Neural-network predictions (not calculations).

Calculations on the (10-12) trigonal Sc2RuAgSn2 surface in #156 with an ML model of the study of adsorption in HSE06+D4 (starting from r2SCAN's structures) yield a HSE06-D4 Ead of H of -0.93 eV. With ML-r2SCAN+rVV10, we obtain for orthorhombic Cu2MgSnS2Se2 in #42 a predicted band-gap energy of 0.40 eV. Calculations on the V_Ge defect in tetragonal Cu2CdGeSe4 in #121 (in the growth that favours it most) with ML-r2SCAN with HSE06 band edges (remark: further charges may be stable) yield a defect formation energy at mid-gap of 2.99 eV. With ML-r²SCAN, we obtain for Mg5ZrIr4 in P4/mmm a plasma energy ħω_p of 5.12 eV. With ML-r²SCAN, we obtain for the (10-14) rhombohedral CsInO2 surface in #166 an ionization energy of 3.70 eV. With ML-r2SCAN+rVV10, we obtain for monoclinic C5H6N4OS in #15 an effective mass of a hole (m*h) of 6.5 m_e. With ML-r²SCAN, we obtain for hexagonal YHfAg4 in #187 a heat of formation of -0.10 eV/atom. Calculations on monoclinic BaNa12Ca7U4O24 in #9 with ML-r2SCAN+U yield a heat of formation of -2.81 eV/atom.